Estimated by a model fitted to DFT

Calculations on C40-type TaSi2(11−21) with a TiAl(101) overlayer with ML-predicted r²SCAN+rVV10 (remark: this method has passed no lab check, and failed one on pairs that react) yield an interfacial work of separation of 3.58 J m⁻².
With ML-predicted r²SCAN+rVV10, we obtain for cubic YNiBi(110) with a cubic Ir(111) overlayer (remark: this method failed a lab check: work of separation) an interfacial work of separation of 3.24 J m⁻².
With ML-predicted r²SCAN+rVV10, we obtain for rhombohedral Bi4Se3(0001) with a hexagonal Zr(10-11) overlayer an interfacial work of separation of 3.05 J m⁻².
Calculations on C40 NbGe2(10-10) with a body-centered tetragonal In(110) overlayer with ML-predicted r²SCAN+rVV10 yield an interfacial work of separation of 1.88 J m⁻².
With ML-predicted r²SCAN+rVV10, we obtain for hexagonal GaN(10-10) with a Td-WTe2(001) overlayer (remark: this method failed a lab check: work of separation) an interfacial work of separation of 0.43 J m⁻².
With ML-predicted r²SCAN+rVV10, we obtain for Fddd TiGe2(010) on Fm-3m Co(111) an interfacial work of separation of 3.28 J m⁻².
Calculations on foordite SnNb2O6(100) with a tetragonal MoO2(101) overlayer with ML-predicted r²SCAN+rVV10 (remark: this method failed a lab check: work of separation) yield an interfacial work of separation of 0.96 J m⁻².
Calculations on cubic Rb2S(110) with a hexagonal ZrB2(0001) overlayer with ML-predicted r²SCAN+rVV10 (remark: this method failed a lab check: work of separation) yield an interfacial work of separation of 1.15 J m⁻².
With ML-predicted r²SCAN+rVV10, we obtain for η′-Cu6Sn5(001) with a cubic Ba3SnO(100) overlayer an interfacial work of separation of 1.78 J m⁻².
Calculations on I4/mmm Sr3Ti2O7(001) on P-4m2 CdZnTe2(001) [zincblende (100)] with ML-predicted r²SCAN+rVV10 yield an interfacial work of separation of 0.62 J m⁻².
Calculations on rutile RuO2(101) with a cubic Sc3InN(100) overlayer with ML-predicted r²SCAN+rVV10 yield an interfacial work of separation of 4.6 J m⁻².
Calculations on tetragonal TaO2(100) with an orthorhombic Cu2SnTe3(010) overlayer with ML-predicted r²SCAN+rVV10 yield an interfacial work of separation of 0.26 J m⁻².